Estimated by a model fitted to DFT

Compound	Space group	System	Functional	Remark	Result
cubic C	Fd-3m	V_C-mediated Ti_C diffusion, diamond-cubic, +2 charge state	ML-r2SCAN	-	migration barrier 8.78 eV
GaP	F-43m	C migration by the interstitial mechanism, zinc-blende, charge -2	estimated r2SCAN	-	migration barrier 1.13 eV
monoclinic ZnGaInO4	P2/m	Re_Ga–Zr_Ga, an ordered alloy	ML-HSE06	-	pairing energy for neutral defects (energy released on pairing) 0.26 eV
4H-SiC	P63mc	Te on Si's site next to interstitial Fe	ML-estimated HSE06	shallow levels aren't counted	donor level (1+/0) above E_v 2.18 eV
wurtzite BeO	P63mc	C on O's site next to Nb on Be's site	estimated HSE06	shallow levels aren't counted	acceptor level (0/1-) above E_v 5.25 eV
theta-Al2O3	-	Ca_Al–Hf_Al	ML-predicted HSE06	-	pairing energy for E_F at the CBM (energy released on pairing) -0.11 eV
2H-AlN	-	H_i–Mn_i	ML-predicted HSE06	shallow levels aren't counted	triple donor level (3+/2+) above E_v 1.09 eV
polar orthorhombic HfO2	Pca21	Si_Hf–Cu_i	estimated HSE06	-	pairing energy for Si_Hf^{×} + Cu_i^{••} ⇌ (Si_Hf–Cu_i)^{••} (energy released on pairing) 1.25 eV
rhombohedral TaLiO3	R3c	Ge diffusing interstitially, rhombohedral, neutral	surrogate r2SCAN	-	migration barrier 0.77 eV
zinc-blende SiGe	F-43m	Sc on Ge's site next to Sc on Ge's site, an ordered alloy	estimated HSE06	-	pairing energy for Sc_Ge′ + Sc_Ge′ + 2 h⁺ ⇌ (Sc_Ge–Sc_Ge)^{×} (energy released on pairing) 0.06 eV
tetragonal SnO2	P42/mnm	Cr diffusing interstitially, rutile, +1 charge state	ML-estimated HSE06	-	migration barrier 0.43 eV
GaN	P63mc	H migration by the interstitial mechanism, wurtzite, charge -1	ML-predicted r2SCAN	-	migration barrier 1.7 eV
cubic Y2O3	Ia-3	Hf_Y–Mg_Y	estimated HSE06	-	pairing energy for neutral defects (energy released on pairing) 4.64 eV
monoclinic ZrHfO4	Pc	Si_Zr–O_i, an ordered alloy	surrogate HSE06	shallow levels aren't counted	double donor level (2+/1+) above E_v 1.08 eV
diamond-cubic Ge	Fd-3m	As_Ge–Ge_i	surrogate HSE06	shallow levels aren't counted	donor level (1+/0) above E_v 0.62 eV
ZnTe	F-43m	Au migration by the interstitial mechanism, zinc-blende, charge -1	surrogate HSE06	-	migration barrier 0.74 eV